Neural-network predictions for possibly hypothetical materials (not calculations).

ML-r²SCAN+U predicts that Sr3Ni2O7 (space group I4/mmm) has a bulk modulus B of 128 GPa.
ML-r²SCAN predicts that Ta3Ge (space group Pm-3n) has an average linear thermal expansion coefficient at 300 K of 7.6 ppm/K.
ML-r²SCAN gives KBa2C12H3 (space group P-3m1) a shear modulus G of 61 GPa.
ML-RPBE gives the (0 1 0) MnPdAsO6 surface (space group C2/c) a nitrogen adsorption energy calculated with the RPBE functional of 1.85 eV.
ML-r²SCAN predicts that Th3WN6 (space group Cmc21) has an average linear thermal expansion coefficient at 300 K of 6.6 ppm/K.
ML-r²SCAN+rVV10 predicts that monolayer MoSi2N4 on NiAl(110) has a work of separation without relaxation of 0.33 J m-2.
ML-r²SCAN predicts that melt-quenched amorphous YSiAlOx (Y:Si:Al = 52:30:18) (remark: a learned potential made the glass) has a predicted band gap including tail states of 4.50 eV.
ML-GGA-PBEsol gives Cd3Nb4O8Te (space group P21/m) a formation energy from the elements of -1.94 eV/atom.
ML-r²SCAN gives La2Ca2As (space group Cmcm) a bulk modulus B of 29.5 GPa.
ML-r²SCAN+rVV10 gives CoAl(110) bonded to Ti-terminated 211 MAX-type Ti2AlN(0001) (remark: this method failed a lab check) an interface separation energy of 4.96 J m-2.
ML-r²SCAN gives melt-quenched amorphous SiTaLaTiOx (Si:Ta:La:Ti = 50:21:21:8) (remark: a learned potential made the glass) a predicted band gap including tail states of 3.62 eV.
ML-HSE06 + spin-orbit coupling predicts that AlAs0.0625P0.6875Sb0.25/Zn0.625Mg0.375Se0.75Te0.25 on Si(001) (remark: this method failed a lab check) has a valence band step from Zn0.625Mg0.375Se0.75Te0.25 to AlAs0.0625P0.6875Sb0.25 of 0.48 eV.
ML-r²SCAN gives W2Rh9Ca (space group P-1) a plasma frequency ωp of 3.75 eV.
ML-r²SCAN with HSE06 band edges predicts that PdSn/N-terminated diamond(100) (remark: this method failed a lab check) has a Schottky barrier Φn of 3.28 eV.
ML-r²SCAN predicts that a single manganese impurity atom in body-centered cubic Mo has a heat of solution ΔH_sol from the pure element of 0.24 eV.
ML-HSE06, on the structure from r²SCAN+U predicts that Cr2Mn2O7 (space group P-1) has an optical permittivity ε_opt of 6.25.
ML-r²SCAN predicts that Hf3CrCo5Si4 (space group P2_1/c) has a bulk modulus B of 189 GPa.
an ML model of the study of a defect (r²SCAN, against HSE06's band edges) gives a Mg dopant on a Ga site in GaAs (space group F-43m) (remark: further charges may be stable) a ΔHf of the defect at EF = E_VBM + Eg/2 in its most favorable growth limit of 0.34 eV.
ML-r²SCAN with HSE06 band edges gives a Nd dopant on an In site in Y3InO6 (space group R-3) (at the chemical potential limit most favorable to the defect) (remark: further charges may be stable) a midgap formation energy of 0.48 eV.
ML-r²SCAN predicts that crystalline Ti3TaN4 in contact with a-HfSiO4 (remark: a learned potential made the glass; this method failed a lab check) has an eWF of 3.91 eV.
ML-r²SCAN predicts that Co3Al3Si (space group R-3m) has a shear modulus G of 106 GPa.
ML-r²SCAN+rVV10 gives monolayer α-In2Se3 (tetrahedral In down) on NiAl(110) a work of separation without relaxation of 0.34 J m-2.
ML-r²SCAN gives a neutral O vacancy defect in Sr4Mo3O10 (space group I4/mmm) (μ_O at the O-rich limit) a defect formation enthalpy ΔHf of 5.31 eV.
ML-r²SCAN+rVV10 with HSE06 band edges predicts that a face-centered cubic Au(111)/tetragonal BaHI(001) Schottky contact (remark: this method failed a lab check) has a Schottky barrier Φn of 1.92 eV.
ML-r²SCAN+rVV10 gives CsPbGaTe3 (space group Cmcm) an effective mass of electrons of 0.245 m_e.
ML-GGA-PBEsol gives Cu9Ir3Pt3Pb (space group P4_2/mmc) a shear modulus G of 67 GPa.
ML-r²SCAN+rVV10 gives Sr4GeSe2 (space group I-42d) a formation energy from the elements of -1.58 eV/atom.
ML-r²SCAN+rVV10 predicts that amorphous Ta76Si15Ti9 oxide (remark: a learned potential made the glass) has a mass density (ρ) of 6.46 g/cm3.
ML-r²SCAN+rVV10 with HSE06 band edges gives W(110) bonded to rock salt-type NaCl(110) a Schottky barrier Φn of 2.11 eV.
an ML model of a learned potential gives melt-quenched amorphous Mg-Si-O-N (cation ratio Mg:Si = 50:50, N/(N+O) = 0.13) a mass density (ρ) of 2.71 g/cm3.
ML-r²SCAN gives MgCoBO4 (space group R3m) a shear modulus G of 103 GPa.
ML-r²SCAN+rVV10 with HSE06 band edges predicts that an orthorhombic Pd3B(001)/hexagonal CaTa4O11(11-20) Schottky contact (remark: this method failed a lab check) has a Schottky barrier Φn of 1.55 eV.